Calculated results with some random noise added

1. hexagonal La2O3 [P-3m1], Ge on La's site next to interstitial O: approximate HSE06 binding energy (positive if they attract) (Ge_La(+1) + O_i(+1) → Ge_La–O_i(+2)) 0.42 eV
2. MgO [Fm-3m], B at the Mg position adjacent to a vacant Mg site: approximate HSE06 binding energy (positive if they attract) (between neutral defects) 6.41 eV
3. zinc-blende GaAs [F-43m], interstitial H next to interstitial H: approximate HSE06 binding energy (positive if they attract) (Fermi level at the conduction band's bottom) 0.97 eV
4. 4H-SiC [P63mc], F at the C position adjacent to a vacant C site: approximate HSE06 binding energy (positive if they attract) (F_C(+1) + v_C(-2) → F_C–v_C(-1)) 2.49 eV
5. alpha-Al2O3, Cl at the O position adjacent to Zr at the Al position: approximate HSE06 binding energy (positive if they attract) (between neutral defects) 2.03 eV
6. CaF2 [Fm-3m], F self-interstitial adjacent to a F self-interstitial: approximate HSE06 (remark: the host may rearrange around F_i(+1)) binding energy (positive if they attract) (F_i(0) + F_i(+1) → F_i–F_i(+1)) 0.68 eV
7. C [Fd-3m], Be on C's site next to Be on C's site: approximate HSE06 binding energy (positive if they attract) (Be_C(0) + Be_C(+1) → Be_C–Be_C(+1)) 3.26 eV
8. beta-Ga2O3 [C2/m], Si on Ga's site next to interstitial O: approximate HSE06 binding energy (positive if they attract) (between neutral defects) 1.29 eV
9. HfZrO4 [Pc], Ga at the Hf position adjacent to W at the Hf position, ordered alloy structure: approximate HSE06 (remark: a level of Ga_Hf–W_Hf may be missing) binding energy (positive if they attract) (Ga_Hf(-1) + W_Hf(+1) → Ga_Hf–W_Hf(0)) 0.39 eV
10. CuAu-I ordered InGaAs2, S at the As position adjacent to Sn at the In position, ordered alloy structure: approximate HSE06 binding energy (positive if they attract) (S_As(+1) + Sn_In(+1) → S_As–Sn_In(+2)) -0.79 eV
11. hexagonal GaN, Ca at the Ga position adjacent to a Ga self-interstitial: approximate HSE06 binding energy (positive if they attract) (Fermi level at the valence band's top) 2.27 eV
12. rhombohedral LaAlO3 [R-3c], F at the O position adjacent to a vacant O site: approximate HSE06 binding energy (positive if they attract) (F_O(+1) + v_O(+1) → F_O–v_O(+2)) 0.04 eV
13. zinc-blende ZnSe, N at the Se position adjacent to N at the Se position: approximate HSE06 (remark: the host may rearrange around N_Se–N_Se(+2)) binding energy (positive if they attract) (N_Se(-1) + N_Se(-1) + 4 h⁺ → N_Se–N_Se(+2)) 3.23 eV
14. α-quartz SiO2 [P3221], oxygen–silicon divacancy: approximate HSE06 (remark: v_O–v_Si(-4) may not be converged; v_Si(-4) may not be converged) binding energy (positive if they attract) (v_O(0) + v_Si(-4) → v_O–v_Si(-4)) 1.05 eV
15. Cu2O [Pn-3m], vacancy of Cu next to a vacancy of Cu: approximate HSE06 (remark: the host may rearrange around v_Cu–v_Cu(-1); the host may rearrange around v_Cu(0)) binding energy (positive if they attract) (v_Cu(-1) + v_Cu(0) → v_Cu–v_Cu(-1)) -0.03 eV
16. ferroelectric orthorhombic HfO2, La at the Hf position adjacent to Sc at the Hf position: approximate HSE06 binding energy (positive if they attract) (La_Hf(-1) + Sc_Hf(-1) → La_Hf–Sc_Hf(-2)) -0.41 eV
17. rutile SnO2, F at the O position adjacent to Ga at the Sn position: approximate HSE06 binding energy (positive if they attract) (F_O(+1) + Ga_Sn(0) → F_O–Ga_Sn(+1)) 0.61 eV
18. HfSiO4 [I41/amd], Al at the Si position adjacent to N at the O position: approximate HSE06 (remark: Al_Si–N_O(+4) has rearranged away from the named sites; N_O(+5) may not be converged; the host may rearrange around N_O(+5)) binding energy (positive if they attract) (Al_Si(-1) + N_O(+5) → Al_Si–N_O(+4)) 4.66 eV
19. diamond cubic Si [Fd-3m], substitutional Sb atom adjacent to a substitutional Te atom: approximate HSE06 binding energy (positive if they attract) (Fermi level at the conduction band's bottom) 0.81 eV
20. wurtzite AlN [P63mc], Ga on Al's site next to Hf on Al's site: approximate HSE06 binding energy (positive if they attract) (between neutral defects) -0.16 eV
21. monoclinic ZrO2 [P21/c], N at the O position adjacent to H in an interstitial position: approximate HSE06 binding energy (positive if they attract) (N_O(-1) + H_i(-1) → N_O–H_i(-2)) -0.48 eV
22. cubic Y2O3, N at the O position adjacent to a vacant O site: approximate HSE06 binding energy (positive if they attract) (N_O(0) + v_O(+2) → N_O–v_O(+2)) 0.29 eV
23. ZrSiO4 [I41/amd], La at the Zr position adjacent to N at the O position: approximate HSE06 binding energy (positive if they attract) (Fermi level at the host's own trapped electron's level) -0.49 eV
24. rutile TiO2, Mg at the Ti position adjacent to a vacant O site: approximate HSE06 (remark: sensitive to the host's soft mode; the host may rearrange around Mg_Ti–v_O(+2)) binding energy (positive if they attract) (Fermi level at the host's own trapped hole's level) 0.66 eV